# Properties predicted by machine learning for real and hypothetical materials

Calculations on rhombohedral Y₅GaTe₄ [R3̄m, #166] with ML-r2SCAN+rVV10 yield a formation energy from the elements of -1.43 eV per atom.

With ML-r2SCAN+rVV10, we obtain for the iron(110)/tugarinovite-type molybdenum dioxide (1̄01) interface (remark: this method failed a lab check) a work of interfacial separation per unit area of 2.62 J m-2.

With ML-DFT-r2SCAN, we obtain for Gd3AuN [Pm-3m] a bare plasma frequency ωpl of 2.94 eV.

Calculations on a Zr₃Ir contact to SiGe(001) with ML-DFT-r2SCAN yield an areal energy density of the interface of -0.43 J m-2.

Calculations on monoclinic Ag₃AlS₃ [P2₁/c, #14] with ML-r2SCAN+rVV10 (remark: without LO-TO splitting) yield a highest phonon wavenumber at q = 0 (without LO–TO splitting) of 481 cm⁻¹.

Calculations on orthorhombic CsRbPbGeBi₂ [P2₁2₁2₁, #19] with ML-DFT-r2SCAN yield a shear modulus G of 5.1 GPa.

With ML-DFT-r2SCAN, we obtain for the amorphous SiO₂/HfO₂ interface with 3.6×10¹⁴ molybdenum atoms per cm² added as an oxide layer (remark: a learned potential made the glass; this method failed a lab check; the HfO2 is largely crystalline) a ΔVT of -0.245 V.

Calculations on amorphous Si94Mg6 oxide with ML-DFT-r2SCAN (remark: a learned potential made the glass) yield a ΔEf of -2.91 eV per atom.

With ML-DFT-r2SCAN, we obtain for monoclinic Eu₂Ge₂Se₅ [P2₁/c, #14] an estimated Eg of 0.15 eV.

Calculations on trigonal Np₈Al₂In₄SnS₁₇ [P3̄, #147] (temperature: 300 K) with ML-DFT-r2SCAN yield a lattice contribution to thermal conductivity in the isotopically pure limit of 0.61 W/m-K.

With ML-r2SCAN+rVV10 with HSE06 band edges, we obtain for the trigonal platinum diselenide (0001)/hexagonal ScAl₃C₃(0001) interface (remark: this method failed a lab check) an n-SBH of 0.93 eV.

With ML-r2SCAN+rVV10, we obtain for monoclinic ordered InAs₀.₁₂₅P₀.₈₇₅ [Pm, #6] (remark: without LO-TO splitting) a highest phonon wavenumber at q = 0 (without LO–TO splitting) of 339 cm⁻¹.

Calculations on triclinic V₂GeAs₂O₈ [P1̄, #2] with ML-DFT-r2SCAN yield a static relative permittivity of 9.5.

With ML-DFT-r2SCAN, we obtain for a copper monotelluride contact to c-BN(001) an areal energy density of the interface of 4.62 J m-2.

With ML-DFT-r2SCAN, we obtain for the cubic LuMg₂CuSb₂Pd (211) surface [Fm3̄m, #225] a γ_surf of 0.85 J m-2.

Calculations on orthorhombic Al₄Ge₂O₇ [Cmce, #64] with ML-r2SCAN+U yield a shear modulus G of 56 GPa.

With ML-DFT-r2SCAN, we obtain for Ag at infinite dilution in face-centered cubic Rh a solution enthalpy referenced to the pure solute element of 1.13 eV.

With ML-DFT-HSE06, we obtain for tetragonal MgAl₂Cl₈ [I4₁/acd, #142] an estimated Eg of 6.65 eV.

With ML-r2SCAN+rVV10 with HSE06 band edges, we obtain for the lead(001)/scheelite-type calcium molybdate (112) interface an n-SBH of 0.57 eV.

Calculations on the titanium nitride (001)/hafnium oxide (111) (baddeleyite type) interface with ML-r2SCAN+rVV10 (remark: this method failed a lab check) yield a work of interfacial separation per unit area of 1.09 J m-2.

With an ML model of the study of a defect (r2SCAN+rVV10, against HSE06's band edges), we obtain for interstitial Br in TiS2 [R-3m] (remark: further charges may be stable) a mid-gap defect formation energy in the most favourable chemical-potential limit of 2.20 eV.

Calculations on rhombohedral Pb₃Sb₄O₉ [R3, #146] with ML-DFT-r2SCAN yield a formation energy from the elements of -1.32 eV per atom.

With ML-DFT-r2SCAN, we obtain for Zr2Si on AlGaN2(000-1) an areal energy density of the interface of -0.60 J m-2.

With ML-DFT-r2SCAN, we obtain for Ba3Sr3Nb2Mo3Pt3 [P-42m] a bare plasma frequency ωpl of 2.21 eV.

With ML-DFT-r2SCAN, we obtain for Li3TiV3CuF24 [P-1] a formation energy from the elements of -3.01 eV per atom.

With ML-r2SCAN+U and HSE06, we obtain for triclinic CoC₂O₄·4H₂O [P1̄, #2] a static relative permittivity of 4.76.

Calculations on Ac3O4Br [P4/mmm] with ML-DFT-r2SCAN yield an average electron effective mass of 0.42 m_e.

With ML-r2SCAN+rVV10, we obtain for amorphous In22Te78 (remark: a learned potential made the glass) a mass density (ρ) of 5.76 g/cm^3.

With ML-DFT-r2SCAN, we obtain for the cubic V₆InGe (210) surface [Pm3̄, #200] a work function of 4.19 eV.

Calculations on KMgBF2 [Pmma] with ML-r2SCAN+rVV10 yield a bulk modulus B0 of 54 GPa.

Calculations on a NbRh₃ contact to N-terminated diamond(001) with ML-r2SCAN with HSE06 band edges (remark: this method failed a lab check) yield an n-SBH of 3.28 eV.

With ML-DFT-r2SCAN, we obtain for Na2VO3 [Pnma] a shear modulus G of 36.2 GPa.